{"compound": "amorphous Hf80Zr20 oxide", "method": "ML-r2SCAN with HSE06's shift", "remark": "a learned potential made the glass; this method failed a lab check", "predicted Tauc optical gap [eV]": 5.3}
{"compound": "melt-quenched amorphous Ge0.28As0.09Sb0.15Te0.48", "method": "ML-r2SCAN with HSE06's shift", "remark": "a learned potential made the glass; this method failed a lab check", "predicted Tauc optical gap [eV]": 0.5}
{"compound": "melt-quenched amorphous TiYOxNy (Ti:Y = 82:18, O:N = 66:34)", "method": "ML-r2SCAN with HSE06's shift", "remark": "a learned potential made the glass; this method failed a lab check", "predicted Tauc optical gap [eV]": 3.2}
{"compound": "amorphous N51Si49 oxide", "method": "ML-r2SCAN with HSE06's shift", "remark": "a learned potential made the glass; this method failed a lab check", "predicted Tauc optical gap [eV]": 4.8}
{"compound": "amorphous N47Sc32Hf21 oxide", "method": "ML-r2SCAN with HSE06's shift", "remark": "a learned potential made the glass; this method failed a lab check", "predicted Tauc optical gap [eV]": 4.4}
{"compound": "melt-quenched amorphous Al0.44Zr0.37La0.19O1.685", "method": "ML-r2SCAN with HSE06's shift", "remark": "a learned potential made the glass; this method failed a lab check", "predicted Tauc optical gap [eV]": 5.5}
{"compound": "amorphous Nb58Ge42 oxide", "method": "ML-r2SCAN with HSE06's shift", "remark": "a learned potential made the glass; this method failed a lab check", "predicted Tauc optical gap [eV]": 4.5}
{"compound": "amorphous Zr35Hf35Al25Y5 oxide", "method": "ML-r2SCAN with HSE06's shift", "remark": "a learned potential made the glass; this method failed a lab check", "predicted Tauc optical gap [eV]": 5.3}
{"compound": "melt-quenched amorphous Sr0.18Te0.56S0.26", "method": "ML-r2SCAN with HSE06's shift", "remark": "a learned potential made the glass; this method failed a lab check", "predicted Tauc optical gap [eV]": 1.0}
{"compound": "melt-quenched amorphous PLaOxNy (P:La = 94:6, O:N = 84:16)", "method": "ML-r2SCAN with HSE06's shift", "remark": "a learned potential made the glass; this method failed a lab check", "predicted Tauc optical gap [eV]": 6.2}
{"compound": "amorphous Ge62Al21K17 oxide", "method": "ML-r2SCAN with HSE06's shift", "remark": "a learned potential made the glass; this method failed a lab check", "predicted Tauc optical gap [eV]": 4.6}
{"compound": "melt-quenched amorphous Si0.82Sr0.18O1.82", "method": "ML-r2SCAN with HSE06's shift", "remark": "a learned potential made the glass; this method failed a lab check", "predicted Tauc optical gap [eV]": 6.7}
{"compound": "amorphous Y41Al32Pb27 oxide", "method": "ML-r2SCAN with HSE06's shift", "remark": "a learned potential made the glass; this method failed a lab check", "predicted Tauc optical gap [eV]": 3.5}
{"compound": "melt-quenched amorphous Si0.55Pb0.39Zr0.06O1.61", "method": "ML-r2SCAN with HSE06's shift", "remark": "a learned potential made the glass; this method failed a lab check", "predicted Tauc optical gap [eV]": 4.2}
{"compound": "amorphous Sb28Ge36S36", "method": "ML-r2SCAN with HSE06's shift", "remark": "a learned potential made the glass; this method failed a lab check", "predicted Tauc optical gap [eV]": 0.5}
{"compound": "melt-quenched amorphous SiAlOxNy (Si:Al = 54:46, O:N = 50:50)", "method": "ML-r2SCAN with HSE06's shift", "remark": "a learned potential made the glass; this method failed a lab check", "predicted Tauc optical gap [eV]": 5.0}
{"compound": "melt-quenched amorphous Al0.08Sb0.23Se0.69", "method": "ML-r2SCAN with HSE06's shift", "remark": "a learned potential made the glass; this method failed a lab check", "predicted Tauc optical gap [eV]": 1.3}
{"compound": "melt-quenched amorphous SiYOxNy (Si:Y = 84:16, O:N = 77:23)", "method": "ML-r2SCAN with HSE06's shift", "remark": "a learned potential made the glass; this method failed a lab check", "predicted Tauc optical gap [eV]": 5.3}
{"compound": "melt-quenched amorphous Si0.69K0.2P0.11O1.755", "method": "ML-r2SCAN with HSE06's shift", "remark": "a learned potential made the glass; this method failed a lab check", "predicted Tauc optical gap [eV]": 6.9}
{"compound": "melt-quenched amorphous Nb0.58P0.24Bi0.18O2.32", "method": "ML-r2SCAN with HSE06's shift", "remark": "a learned potential made the glass; this method failed a lab check", "predicted Tauc optical gap [eV]": 4.1}
{"compound": "amorphous SiLaZrTeOx (Si:La:Zr:Te = 29:26:23:22)", "method": "ML-r2SCAN with HSE06's shift", "remark": "a learned potential made the glass; this method failed a lab check", "predicted Tauc optical gap [eV]": 4.4}
{"compound": "melt-quenched amorphous In0.22S0.78", "method": "ML-r2SCAN with HSE06's shift", "remark": "a learned potential made the glass; this method failed a lab check", "predicted Tauc optical gap [eV]": 1.9}
{"compound": "melt-quenched amorphous Ta0.93Mg0.07O2.395", "method": "ML-r2SCAN with HSE06's shift", "remark": "a learned potential made the glass; this method failed a lab check", "predicted Tauc optical gap [eV]": 4.7}
{"compound": "amorphous As58Sb15Se27", "method": "ML-r2SCAN with HSE06's shift", "remark": "a learned potential made the glass; this method failed a lab check", "predicted Tauc optical gap [eV]": 0.9}